Properties predicted by machine learning for real and hypothetical materials

Nb3Ge on CdSe(0001) by ML-r2SCAN with HSE06 band edges (remark: this method failed a lab check) => EF − Ev at the interface 1.80 eV
TiPdGe contact on c-BN (110) by ML-r2SCAN with HSE06 band edges (remark: this method failed a lab check) => EF − Ev at the interface 2.82 eV
RhSi contact on 4H-SiC (000-1) by ML-r2SCAN with HSE06 band edges (remark: this method failed a lab check) => EF − Ev at the interface 1.67 eV
Ru2P contact on InGaAs2 (110) by ML-r2SCAN with HSE06 band edges (remark: this method failed a lab check) => EF − Ev at the interface 0.61 eV
HfIr3 contact on Si (100), with segregated Sc by ML-r2SCAN with HSE06 band edges (remark: this method failed a lab check) => EF − Ev at the interface 0.60 eV
VB2 contact on GaAs (100) by ML-r2SCAN with HSE06 band edges (remark: this method failed a lab check) => EF − Ev at the interface 0.65 eV
Hf5Sn3 contact on H-terminated diamond (111) by ML-r2SCAN with HSE06 band edges (remark: this method failed a lab check) => EF − Ev at the interface 0.65 eV
Ti2Pd contact on BAs (110) by ML-r2SCAN with HSE06 band edges (remark: this method failed a lab check) => EF − Ev at the interface 0.50 eV
ScRh contact on β-Ga2O3 (010) by ML-r2SCAN with HSE06 band edges (remark: this method failed a lab check) => EF − Ev at the interface 4.11 eV
YIr contact on BP (001) by ML-r2SCAN with HSE06 band edges (remark: this method failed a lab check) => EF − Ev at the interface 1.07 eV
Sc3Si5 contact on Ge (111) by ML-r2SCAN with HSE06 band edges (remark: this method failed a lab check) => EF − Ev at the interface 0.36 eV
Mo5Si3 on AlGaAs2(001) by ML-r2SCAN with HSE06 band edges (remark: this method failed a lab check) => EF − Ev at the interface 0.80 eV
TaPt2 contact on O-terminated diamond (100) by ML-r2SCAN with HSE06 band edges (remark: this method failed a lab check) => EF − Ev at the interface 2.22 eV
Sc5Si3 contact on 6H-SiC (000-1) by ML-r2SCAN with HSE06 band edges (remark: this method failed a lab check) => EF − Ev at the interface 1.94 eV
YIr contact on GaN (0001) by ML-r2SCAN with HSE06 band edges (remark: this method failed a lab check) => EF − Ev at the interface 2.45 eV
Ti3Au contact on AlGaN2 (0001) by ML-r2SCAN with HSE06 band edges (remark: this method failed a lab check) => EF − Ev at the interface 3.15 eV